# ML estimates for possibly hypothetical materials

Formula & Symmetry & System & Functional & Remark & Result \\
\hline
Pd(111) deposited on TiSi(001) & - & - & ML-r2SCAN+rVV10 & this method failed a lab check & ideal work of separation 4.33 J/m² \\
GeTeO4 & P21/m & - & ML-r2SCAN+D4 & - & shear modulus G 27.3 GPa \\
RhAl$_2$Sn & Cmc2$_1$ & - & ML-r²SCAN & - & predicted electronic band gap 0.00 eV \\
YCuSb & P63/mmc & (10-12) surface & ML-r²SCAN & - & work function φ 3.63 eV \\
fluorite-type radium difluoride & - & - & ML-HSE & - & predicted electronic band gap 7.96 eV \\
Fd$\bar{3}$m Si(100)/Pnma GeSe(001) interface & - & - & ML-r2SCAN+rVV10 & this method failed a lab check & ideal work of separation 1.22 J/m² \\
β-Ga$_2$O$_3$/β-(Al$_x$La$_{1-x}$)$_2$O$_3$ (x = 0.75) heterostructure, (001) orientation, at the in-plane lattice constant of β-Al$_{0.75}$Ga$_{1.25}$O$_3$ & - & - & an ML model of a dielectric-dependent hybrid + SOC & this method failed a lab check & CBM of β-Al$_{1.5}$La$_{0.5}$O$_3$ relative to β-Ga$_2$O$_3$ 1.62 eV \\
Bi–Ge glass (75 at.% Bi and 25 at.% Ge) & - & - & ML-r2SCAN with HSE06's shift & a learned potential made the glass; this method failed a lab check & predicted band gap energy by the Tauc method 0.70 eV \\